Estimates, from a fitted model

ML-estimated melting point [K]:
ZnSi3I2Cl12, 380
N2CoGe, 1600
ruthenium carbide (RuC7), 1900
Ca7Cl2F12, 1400
Mg2Sb2O7, 1800
potassium silver mercury iodide (KAg2HgI5), 580
cubic hafnium silicide (Hf3Si) (Pm-3n), 2300
Ag9SbTe6, 930
dysprosium palladium oxide (Dy2Pd2O7), 1900
neodymium cesium fluoride (NdCs3F6), 1200
Ce2Cu10Sn2Pd3Au3, 1200
C6Br6, 570
cobalt chloride (CoCl), 870
cadmium fluoride (CdF4), 560
Tl2Zr(AsS3)2, 920
cubic intermetallic ScMo2 (Fd-3m), 2200
Nb5Se3, 2000
calcium oxide (CaO2), 1700
intermetallic PrSc, 1300
BaIn4, 960
SrAlAg2F7, 1000
trigonal Te0.995S0.005 (P3_121), 710
zinc aluminum oxide (ZnAl6O10), 2100
thallium barium fluoride (TlBaF3), 950